ML-r²SCAN+rVV10 predicts that a film of P4_2/mnm MgF2(110) on Pm-3m SrTiO3(110) (remark: this method failed a lab check) has a work of separation of 1.2 J/m².
ML-r²SCAN+rVV10 gives a film of Fm-3m PbSe(100) on R-3m AgScO2(01-12) (remark: this method failed a lab check) a work of separation of 0.6 J/m².
ML-r²SCAN+rVV10 gives a film of P4_2/mnm TaO2(110) on R-3c Ni3C(01-12) (remark: this method failed a lab check) a work of separation of 2.2 J/m².
ML-r²SCAN+rVV10 gives a film of I-43d Cu15Si4(100) on Pm-3m Fe4N(100) (remark: this method failed a lab check) a work of separation of 3.6 J/m².
ML-r²SCAN+rVV10 gives a film of R-3m RbSmO2(10-14) on Cmcm Ta3N5(110) (remark: this method failed a lab check) a work of separation of 1.4 J/m².
ML-r²SCAN+rVV10 gives Pnnm NiSb2(010) on P-4m2 AlInP2(100) [zincblende (110)] (remark: this method failed a lab check) a work of separation of 1.1 J/m².
ML-r²SCAN+rVV10 gives a film of C2/m HgCdO2(100) on Imma NiFe2O4(010) [spinel (110)], coincidence cell 2 (remark: this method failed a lab check) a work of separation of 1.4 J/m².
ML-r²SCAN+rVV10 gives a film of R32 Ni3Se2(10-11) on P6_3/mmc Zr(10-10), coincidence cell 2 (remark: this method failed a lab check) a work of separation of 3.3 J/m².
ML-r²SCAN+rVV10 gives P6/mmm NbB2(11-20) on Pm-3m Ca3SnO(100) (remark: this method failed a lab check) a work of separation of 1.9 J/m².
ML-r²SCAN+rVV10 gives F-43m AlP(110) on P42/mnm SnO2(100) (remark: this method failed a lab check) a work of separation of 1.6 J/m².
ML-r²SCAN+rVV10 predicts that a film of Pnma MoO3(100) on R-3m TlSbTe2(10-14) (remark: this method failed a lab check) has a work of separation of 0.4 J/m².
ML-r²SCAN+rVV10 gives a film of P6_3/mmc NiSb(10-10) on R3m InSe(0001) (remark: this method failed a lab check) a work of separation of 0.3 J/m².
ML-r²SCAN+rVV10 predicts that a film of I4/mmm XeF2(101) on I-42d AgAlTe2(110), coincidence cell 3 (remark: this method failed a lab check) has a work of separation of 1.6 J/m².
ML-r²SCAN+rVV10 predicts that P21/m In6S7(001) on Fm-3m TiN(100) (remark: this method failed a lab check) has a work of separation of 0.8 J/m².
ML-r²SCAN+rVV10 predicts that a film of I-4 ZnGa2S4(100) on Pm-3m NdAlO3(110) (remark: this method failed a lab check) has a work of separation of 0.6 J/m².
ML-r²SCAN+rVV10 predicts that a film of Fd-3m Si(110) on P-4m2 InGaSb2(100) [zincblende (110)] (remark: this method failed a lab check) has a work of separation of 1.5 J/m².